Predictions of a model fitted to DFT for possibly hypothetical materials:

Compound & Space group & Method & Remark & Highest phonon wavenumber at q = 0 (without LO–TO splitting) [cm⁻¹] \\
\hline
Mn$_{3}$As$_{2}$S$_{6}$ & Cmc2$_{1}$ & ML-r²SCAN+rVV10 & without LO-TO splitting & 363 \\
Cr$_{2}$FeAgO$_{8}$ & P$\bar{3}$m1 & ML-HSE & without LO-TO splitting & 1035 \\
YSbS4 & C2/c & ML-r²SCAN & without LO-TO splitting & 372 \\
NiTa2O6 & P42/n & ML-r²SCAN+U & without LO-TO splitting & 898 \\
AgTl$_{2}$AsSe$_{4}$ & P1 & ML-r²SCAN+rVV10 & without LO-TO splitting & 269 \\
GaSi$_{4}$C$_{4}$N & C2 & ML-r²SCAN & without LO-TO splitting & 921 \\
KLiAgSbS4 & P-421m & ML-r²SCAN+rVV10 & without LO-TO splitting & 414 \\
In$_{5}$As$_{3}$Se$_{3}$ & Pmm2 & ML-r²SCAN+rVV10 & without LO-TO splitting & 242 \\
BaGeSe$_{3}$ & C2/m & ML-r²SCAN+rVV10 & without LO-TO splitting & 319 \\
ZnTaN2 & R-3m & ML-r²SCAN & without LO-TO splitting & 673 \\
MgRb$_{2}$Cl$_{4}$ & I4/mmm & ML-r²SCANh & without LO-TO splitting & 307 \\
CaLa$_{2}$O$_{4}$ & Pnma & ML-r²SCAN & without LO-TO splitting & 571 \\
NaP$_{2}$F$_{12}$ & P$\bar{1}$ & ML-r²SCAN+rVV10 & without LO-TO splitting & 915 \\
ReCoSr$_{2}$O$_{6}$ & P2$_{1}$/c & ML-PBEsol+U & without LO-TO splitting & 794 \\
UO$_{10}$Cl$_{2}$ & P$\bar{1}$ & ML-r²SCAN+rVV10 & without LO-TO splitting & 1414 \\
MgCaCl$_{4}$ & Cmc2$_{1}$ & ML-PBE0 & without LO-TO splitting & 338 \\